Calculated results with some random noise added

Task: estimate the approximate HSE06 result for a defect pair of a Li-on-Ga substitution and a Be-on-Ga substitution (Li_Ga–Be_Ga) in β-gallium(III) oxide (C2/m).
Answer: transition level above valence band (-1/-2) 1.95 eV

Q: What does approximate HSE06 give for a defect pair of an O-site vacancy and a Ta-on-Zr substitution (V_O–Ta_Zr) in monoclinic zirconium dioxide (P2_1/c)?
A: The transition level above valence band (+3/+2) is 3.32 eV.

Task: estimate the approximate HSE06 result for C on Ga's site next to Ca on Ga's site in wurtzite GaN (P63mc).
Answer: binding energy (positive if they attract) (Fermi level at the conduction band's bottom) 1.48 eV

Task: estimate the approximate HSE06 result for a defect pair of an O-site vacancy and a Mg-on-Sc substitution (V_O–Mg_Sc) in cubic scandia (Ia-3) (remark: at or just beyond a band edge in HSE06).
Answer: transition level above valence band (-1/-2) 5.46 eV